Neither calculated nor measured, every value below is a machine-learned model's estimate of what the named method would find. Some random noise has been added.

For a single Se atom replacing Si located at the Si(110)/Sc2Pt boundary (remark: an idealized interface), the ML-estimated r2SCAN segregation energy per dopant atom is -1.93 eV.
[ML-estimated r2SCAN] The segregation energy (negative when the best interface site is more stable than a site inside the semiconductor) for an interface between Bi and SiGe(001) containing interstitial Cu (remark: an idealized interface) is about -0.72 eV.
For reference, the ML-estimated HSE06 pair binding energy for the nearest-neighbour configuration of a single Fe atom replacing Al and the Li_i defect in wurtzite AlN (remark: all defects neutral) is 1.35 eV.
The short answer is that the ML-estimated r2SCAN+rVV10 impurity-modified work of separation for a film of In(101) on Mo-ended CuAl2-type Mo2B(001) with 8.7 atoms of C per square nanometre at the interface (remark: this method has passed no lab check, and failed one on pairs that react) is about 1.3 J/m².
For Ti occupying one Si site and the Cu-on-Si substitution side by side in Si (Fd-3m), the binding energy (neutral pair relative to its separate neutral parts, positive if bound) at the ML-estimated HSE06 level of theory is 1.5 eV.
The predicted pair binding energy (neutral charge states, negative if unbound) for an interstitial N atom and substitutional Co on the In site side by side in zinc-blende InP, using ML-estimated HSE06, is 1.06 eV.
Modelling a defect pair in Ge with a substitutional La atom next to Ag at an interstitial site with ML-estimated HSE06, one finds that the neutral complex binding energy is 1.9 eV.
